Machine-learning estimates, not calculations

4H-SiC, Ba hopping between interstitial positions, charge state +2 by surrogate HSE06 → migration barrier 2.31 eV
corundum Al₂O₃, Ni hopping between interstitial positions, charge state +1 by estimated r2SCAN → migration barrier 2.09 eV
zinc blende GaP, vacancy-mediated W diffusion on the Ga sublattice, charge state -2 by estimated r2SCAN → migration barrier 2.34 eV
ordered ferroelectric Hf₀.₅Zr₀.₅O₂, Cd hopping between interstitial positions, charge state 0 by surrogate r2SCAN → migration barrier 1.32 eV
zinc blende ZnSe, As hopping between interstitial positions, charge state -1 by ML-estimated r2SCAN → migration barrier 0.71 eV
β-Ga₂O₃, vacancy-mediated Se diffusion on the O sublattice, charge state 0 by surrogate HSE06 → migration barrier 3.77 eV
diamond-cubic Si, vacancy-mediated Lu diffusion on the Si sublattice, charge state +3 by estimated r2SCAN → migration barrier 2.62 eV
zinc blende ZnTe, Mg hopping between interstitial positions, charge state +2 by ML-estimated r2SCAN → migration barrier 0.72 eV
CoSi2 (space group Fm-3m), Mg migration by the vacancy mechanism, fluorite-type, on Si's site, paired with a vacancy of Si by ML-predicted r2SCAN → migration barrier 2.06 eV
fluorite-type CaF₂, vacancy-mediated Sc diffusion on the Ca sublattice, charge state -1 by estimated r2SCAN → migration barrier 2.44 eV
diamond-cubic C, Cr hopping between interstitial positions, charge state +2 by ML-HSE06 → migration barrier 2.33 eV
rutile GeO₂, Co hopping between interstitial positions, charge state +1 by surrogate r2SCAN → migration barrier 0.48 eV
zircon-type ZrSiO₄, vacancy-mediated Cl diffusion on the O sublattice, charge state +3 by ML-predicted HSE06 → migration barrier 2.75 eV
α-quartz SiO₂, C hopping between interstitial positions, charge state +4 by ML-estimated r2SCAN → migration barrier 1.51 eV
bixbyite In₂O₃, H hopping between interstitial positions, charge state +1 by ML-r2SCAN → migration barrier 0.97 eV
polar orthorhombic HfO₂, Ru hopping between interstitial positions, charge state +4 by ML-predicted HSE06 → migration barrier 3.32 eV